Estimates for ideal, clean interfaces

I4/mmm NbPd3(112) on P63/mmc Sr(0001) was studied in ML-estimated r2SCAN+rVV10, where its work of separation (WoS) equals 2.28 J m⁻².
P-3m1 TiSe2(0001) on R-3m RbSmS2(0001) was studied in ML-estimated r2SCAN+rVV10 (remark: this method failed a lab check: work of separation), where its work of separation (WoS) equals 0.3 J m⁻².
trigonal SiO2(10-10) on orthorhombic PdF4(010) was studied in ML-estimated r2SCAN+rVV10, where its work of separation (WoS) equals 2.85 J m⁻².
Within ML-estimated r2SCAN+rVV10, rhombohedral Sr2NBr(0001) on tetragonal YPO4(100) is found to have a work of separation (WoS) of 0.27 J m⁻².
hexagonal MnSb(10-10) on hexagonal NbSe2(0001) was studied in ML-estimated r2SCAN+rVV10, where its work of separation (WoS) equals 0.57 J m⁻².
I4/mcm Hf2Si(001) on Fm-3m SrS(100) was studied in ML-estimated r2SCAN+rVV10 (remark: this method failed a lab check: work of separation), where its work of separation (WoS) equals 1.06 J m⁻².
orthorhombic SrCaGe(001) on trigonal Pr2O2S(01-11) was studied in ML-estimated r2SCAN+rVV10, where its work of separation (WoS) equals 0.7 J m⁻².
Within ML-estimated r2SCAN+rVV10, cubic YPd3(110) on cubic TaC(100) is found to have a work of separation (WoS) of 2.53 J m⁻².
Im-3m Na(110) on P4/mbm Hf3Si2(100) was studied in ML-estimated r2SCAN+rVV10, where its work of separation (WoS) equals 1.17 J m⁻².
cubic Li2Te(111) on orthorhombic InS(010) was studied in ML-estimated r2SCAN+rVV10, where its work of separation (WoS) equals 0.49 J m⁻².
Within ML-estimated r2SCAN+rVV10, orthorhombic Y3Ge5(011) on monoclinic Co2Al9(011) is found to have a work of separation (WoS) of 2.12 J m⁻².
Within ML-estimated r2SCAN+rVV10, B2 LiTl(110) on CaF2-type NiSi2(110) is found to have a work of separation (WoS) of 1.32 J m⁻².
cubic Cu3Au(110) on cubic K2Se(110) was studied in ML-estimated r2SCAN+rVV10 (remark: this method failed a lab check: work of separation), where its work of separation (WoS) equals 1.05 J m⁻².
Fd-3m MgCu2(111) on Pm-3m Ti3InN(111) was studied in ML-estimated r2SCAN+rVV10, where its work of separation (WoS) equals 3.41 J m⁻².
orthorhombic Ti3B4(001) on tetragonal RbN3(101) was studied in ML-estimated r2SCAN+rVV10 (remark: this method failed a lab check: work of separation), where its work of separation (WoS) equals 0.59 J m⁻².
Within ML-estimated r2SCAN+rVV10, P6/mmm LaCu2(10-11) on P4/mmm TaRu(110) is found to have a work of separation (WoS) of 3.13 J m⁻².
Within ML-estimated r2SCAN+rVV10, tetragonal Fe2B(211) on monoclinic TaS3(10-2) is found to have a work of separation (WoS) of 1.55 J m⁻².
Pm-3m TiRu(110) on Fm-3m Ir(111) was studied in ML-estimated r2SCAN+rVV10, where its work of separation (WoS) equals 5.59 J m⁻².
oP10-CrB4(100) on chalcopyrite MgGeAs2(100) was studied in ML-estimated r2SCAN+rVV10 (remark: this method failed a lab check: work of separation), where its work of separation (WoS) equals 3.16 J m⁻².
α-Ti3AlC2(0001) on cubic AlAs(111)B was studied in ML-estimated r2SCAN+rVV10 (remark: this method failed a lab check: work of separation), where its work of separation (WoS) equals 3.21 J m⁻².
face-centered cubic Au(100) on trigonal AgScSe2(0001) was studied in ML-estimated r2SCAN+rVV10 (remark: this method failed a lab check: work of separation), where its work of separation (WoS) equals 1.44 J m⁻².
Within ML-estimated r2SCAN+rVV10, Fm-3m HoTe(100) on Pmmn TaNi3(010) is found to have a work of separation (WoS) of 2.97 J m⁻².
Within ML-estimated r2SCAN+rVV10, cubic SrTiO3(100) on hexagonal CaIn2P2(10-12) is found to have a work of separation (WoS) of 0.94 J m⁻².
Within ML-estimated r2SCAN+rVV10, hexagonal PtSn(10-10) on monoclinic ZrTe3(10-1) is found to have a work of separation (WoS) of 0.91 J m⁻².
Within ML-estimated r2SCAN+rVV10, tetragonal CoSn2(110) on orthorhombic Cu3Sn(001) is found to have a work of separation (WoS) of 1.89 J m⁻².
a film of Ta(110) on LiF(001) (rock salt type) was studied in ML-estimated r2SCAN+rVV10 (remark: this method failed a lab check: a work of adhesion's change between two substrates), where its interfacial cleavage energy equals 0.38 J m⁻².
Within ML-estimated r2SCAN+rVV10, trirutile ZnSb2O6(100) on tetragonal Ca4Sb2O(001) is found to have a work of separation (WoS) of 1.3 J m⁻².
Within ML-estimated r2SCAN+rVV10, monoclinic Cu2SiS3(010) on C-type Lu2O3(110) is found to have a work of separation (WoS) of 1.79 J m⁻².
Within ML-estimated r2SCAN+rVV10, Imm2 Cu2SnTe3(010) on Pm-3m BaZrO3(100) (remark: this method failed a lab check: work of separation) is found to have a work of separation (WoS) of 0.47 J m⁻².
cubic LaSn3(100) on hexagonal Re(0001) was studied in ML-estimated r2SCAN+rVV10, where its work of separation (WoS) equals 2.93 J m⁻².
Within ML-estimated r2SCAN+rVV10, hexagonal NbB2(10-11) on orthorhombic FeAl3Si2(110) is found to have a work of separation (WoS) of 2.53 J m⁻².
Within ML-estimated r2SCAN+rVV10, I41/a BaMoO4(101) on Pnma BeAl2O4(100) is found to have a work of separation (WoS) of 1.32 J m⁻².